# Machine-learning estimates for materials that may not exist (not calculations)

Crystal & Space group & Case & Functional & Ionization energy [eV] \\
\hline
MgCdBe$_{2}$Te$_{4}$ & I$\bar{4}$2m, no. 121 & (102) surface plane & ML-r2SCAN+rVV10 & 5.65 \\
Ba$_{2}$O$_{2}$(O$_{2}$) & C2/m, no. 12 & (20$\bar{1}$) surface plane & ML-r2SCAN meta-GGA & 4.37 \\
La2Ce2UO10 & R-3m & (01-15) surface & ML-r2SCAN meta-GGA & 6.25 \\
ScAl$_{7}$P$_{8}$ & P$\bar{4}$m2, no. 115 & (001) surface plane & ML-r2SCAN meta-GGA & 5.49 \\
Li2CdSiTe4 & I-4 & (121) surface & ML-r2SCAN+rVV10 & 5.50 \\
Ca$_{3}$MnO$_{4}$ & Pmmn, no. 59 & (100) surface plane & ML-r2SCAN+rVV10 & 2.88 \\
CaGe$_{3}$S$_{4}$ & Pm, no. 6 & (101) surface plane & ML-r2SCAN+rVV10 & 4.83 \\
CdAl2Se4 & Fd-3m & (110) surface & ML-r2SCAN meta-GGA & 5.78 \\